| Compound | Space group | Theory | Ranganathan–Ostoja-Starzewski anisotropy index |
|---|---|---|---|
| Zr₃NiRhAgAl₃ | P-6 | ML-DFT-r2SCAN | 0.82 |
| K₄Rb₂₈Zr₅Co₇O₃₃ | R-3m | ML-r2SCAN+U | 0.37 |
| ZrSc2B4 | C2/m | ML-DFT-r2SCAN | 0.29 |
| VNi₆Pd | P-6m2 | ML-DFT-r2SCAN | 0.37 |
| Au₂Ru₄Ge₃As | P4mm | ML-DFT-r2SCAN | 1.24 |
| BaY₅Bi₆ | C2/m | ML-r2SCAN+rVV10 | 2.12 |
| MgNi₉O₁₀ | P-1 | ML-r2SCAN+U | 0.050 |
| Sr3As2SeS11 | P4/nbm | ML-r2SCAN+rVV10 | 0.39 |
| Pt3B | Pnma | ML-DFT-r2SCAN | 1.45 |
| ScInGa | F-43m | ML-DFT-r2SCAN | 0.65 |
| AgBi₂GeO₈ | Cmmm | ML-DFT-r2SCAN | 2.67 |
| Sc₆BiPb₃Te₂ | C2/m | ML-r2SCAN+rVV10 | 1.13 |
| TmPdMg | P-62m | ML-DFT-r2SCAN | 0.68 |
| NaSmAg₄Pd₇ | P4/mmm | ML-DFT-r2SCAN | 1.23 |
| CaPd4Pt | Cmmm | ML-DFT-r2SCAN | 0.284 |
| SrSn₂ | Fd-3m | ML-DFT-r2SCAN | 0.077 |
| B₆H₈Br₂CuN₄ | P-1 | ML-r2SCAN+rVV10 | 4.2 |
| CuAs₂Te₄ | R-3m | ML-r2SCAN+rVV10 | 1.49 |
| FeNiSb | F-43m | ML-DFT-r2SCAN | 0.075 |
| Ba₃Zn₄Si₂ | C2/m | ML-DFT-r2SCAN | 0.40 |
| MgAg₆In | Amm2 | ML-DFT-r2SCAN | 1.30 |
| V₂GaTeO₂ | P2/c | ML-DFT-r2SCAN | 4.3 |
| In₂Bi | P6₃/mmc | ML-r2SCAN+rVV10 | 2.25 |
| Ir₄Al₃Sn | P-6m2 | ML-DFT-r2SCAN | 0.257 |